Surrogate-model predictions

{"compound": "D03 Fe₃Si (111) on a cubic GeTe (110) substrate", "method": "ML-estimated r2SCAN+rVV10", "remark": "this method failed a lab check: work of separation", "ideal work of separation (W_sep) [J/m^2]": 1.93}
{"compound": "orthorhombic Nb₂C (100) on an orthorhombic CsO (011) substrate", "method": "ML-estimated r2SCAN+rVV10", "remark": "this method failed a lab check: work of separation", "ideal work of separation (W_sep) [J/m^2]": 2.99}
{"compound": "orthorhombic Sb₂Se₃ (100) on a rhombohedral NaErS₂ (101̄4) substrate", "method": "ML-estimated r2SCAN+rVV10", "ideal work of separation (W_sep) [J/m^2]": 0.29}
{"compound": "tetragonal MoSi₂ (101) on a L12 TmIn₃ (111) substrate", "method": "ML-estimated r2SCAN+rVV10", "ideal work of separation (W_sep) [J/m^2]": 2.22}